Estimates for ideal, clean interfaces

Within ML-r2SCAN+rVV10, the hexagonal YCu5(0001)/cubic Cu(100) interface is found to have an interfacial work of separation of 3.5 J/m2.
Within ML-r2SCAN+rVV10, the cubic YPt3(100)/orthorhombic PtGe2(101) interface is found to have an interfacial work of separation of 3.3 J/m2.
Within ML-r2SCAN+rVV10, the cubic HfMo2(111)/tetragonal YSi2(001) interface is found to have an interfacial work of separation of 4.3 J/m2.
Within ML-r2SCAN+rVV10, a film of Mg(0001) on YB-terminated YB2(11−21) (remark: this method has passed no lab check, and failed one on pairs that react) is found to have an interfacial work of separation of 1.8 J/m2.
the cubic Co2FeAl(100)/cubic Ca(110) interface was studied in ML-r2SCAN+rVV10, where its interfacial work of separation equals 2.6 J/m2.
the cubic Au(100)/cubic Y3Al5O12(110) interface was studied in ML-r2SCAN+rVV10 (remark: this method failed a lab check: work of separation), where its interfacial work of separation equals 1.2 J/m2.
a film of Cd(0001) on C49-type TiSi2(001) was studied in ML-r2SCAN+rVV10 (remark: this method has passed no lab check, and failed one on pairs that react), where its interfacial work of separation equals 1.3 J/m2.
Within ML-r2SCAN+rVV10, the orthorhombic ThSe2(001)/orthorhombic Sr3As4(010) interface is found to have an interfacial work of separation of 1 J/m2.
Within ML-r2SCAN+rVV10, the cubic LuMg(100)/cubic LaRh2(100) interface is found to have an interfacial work of separation of 3.8 J/m2.
P-62m Pd2Ge(11-21) on Im-3m V(110) was studied in ML-r2SCAN+rVV10, where its interfacial work of separation equals 4.1 J/m2.
Imm2 Cu2SnTe3(101) on P63/mmc Co(0001) was studied in ML-r2SCAN+rVV10, where its interfacial work of separation equals 1.7 J/m2.
the rhombohedral Tl2O(0001)/trigonal Ba5Nb4O15(0001) interface was studied in ML-r2SCAN+rVV10, where its interfacial work of separation equals 0.5 J/m2.